# Predictions of a model fitted to DFT (not first-principles results)

ML-r²SCAN, quasi-harmonic to first order gives Ta5In2Ga3Ni4Pd6 in P-3m1, trigonal a r2SCAN-calculated average linear thermal expansivity at T = 300 K of 10.1 ppm/K.
ML-r²SCAN predicts that the (310) surface of Ca2O in P42/mnm has a surface energy γ of 0.61 J/m^2.
ML-r²SCAN predicts that a single manganese impurity atom in hexagonal close-packed wolfram has a ΔH_sol (elemental solute reference) of 0.63 eV.
ML-r²SCAN gives VCo2As in I-4, tetragonal a shear elastic modulus of 80 GPa.
ML-HSE06 + SOC predicts that GaSb/MgSe on InAs(001) (remark: this method failed a lab check) has a band offset VBM(GaSb) − VBM(MgSe) of 2.32 eV.
ML-PBEsol gives Ti2CrIn5 in P4/mmm, tetragonal a B0 of 95 GPa.
ML-HSE06 predicts that TlIF4 in P2_1/m, monoclinic has a predicted bandgap of 4.28 eV.
ML-r²SCAN predicts that LaMgGa in P-62m has a bulk resistivity at room temperature of 79 uOhm cm.